Rough figures, taken from calculations and perturbed at random

approximate HSE06 run on monoclinic hafnium oxide (P2_1/c, #14), N incorporated on the O sublattice next to the Li interstitial (remark: some electrons of N_O–Li_i(-2) may be the host's own; some electrons of Li_i(-1) may be the host's own) finished: Eb (Fermi energy at the conduction band edge, isolated defects minus complex) = 0.3 eV
approximate HSE06 run on monoclinic gallium oxide, Zn incorporated on the Ga sublattice next to an O monovacancy finished: charge-state transition level (+/-) referenced to the VBM = 3.18 eV
approximate HSE06 run on corundum (alumina), Si incorporated on the Al sublattice next to the H interstitial finished: charge-state transition level (2+/0) referenced to the VBM = 4.59 eV
approximate HSE06 run on 4H-silicon carbide (P6_3mc, #186), Be incorporated on the Si sublattice next to Be incorporated on the Si sublattice (remark: Be_Si–Be_Si(-4) may not be converged; Be_Si–Be_Si can rearrange into a lower defect) finished: Eb (Fermi energy at the conduction band edge, isolated defects minus complex) = -2.06 eV
approximate HSE06 run on baddeleyite (zirconia), Nb incorporated on the Zr sublattice finished: charge-state transition level (0/-) referenced to the VBM = 3.8 eV
approximate HSE06 run on zinc-blende gallium arsenide (F-43m, #216), S incorporated on the As sublattice next to an As monovacancy (remark: S_As–v_As(-1) can rearrange into a lower defect; the host may rearrange around S_As–v_As(-1); S_As–v_As can rearrange into a lower defect; v_As can rearrange into a lower defect) finished: Eb (Fermi energy at the conduction band edge, isolated defects minus complex) = 0.49 eV
approximate HSE06 run on ordered Hf0.5Zr0.5O2 (Pc, #7), Mg incorporated on the Hf sublattice next to Sc incorporated on the Hf sublattice, ordered mixed crystal finished: charge-state transition level (-/3-) referenced to the VBM = 1.52 eV
approximate HSE06 run on cubic boron nitride, Mg incorporated on the B sublattice next to S incorporated on the N sublattice finished: Eb (neutral defects, isolated defects minus complex) = 5.27 eV